Approximate values from a learned model for real and hypothetical materials

## Bi2 Ga1 K2 Li1 (space group Ibam), point defect Ni_Bi, in the growth that favours it most
ML-r2SCAN+rVV10 with HSE06 band edges results
remark: further charges may be stable
formation energy (E_F = E_g/2): 1.99 eV

## B4 Ca1 O7 (space group Pmn21), point defect N_O, in the growth that favours it most
ML-r2SCAN with HSE06 band edges results
remark: further charges may be stable
formation energy (E_F = E_g/2): 0.40 eV

## Cu1 In1 O2 (space group P63/mmc), point defect H_i, in the growth that favours it most
ML-r2SCAN with HSE06 band edges results
remark: further charges may be stable
formation energy (E_F = E_g/2): 1.44 eV

## Fe1 La1 O3 (space group R3c), point defect Hf_La, in the growth that favours it most
ML-r2SCAN with HSE06 band edges results
remark: further charges may be stable
formation energy (E_F = E_g/2): 1.04 eV